Within ML-HSE06, Br3 In1 Li1 Na1 (P2$_{1}$/m) is found to have an estimated band gap of 3.7 eV.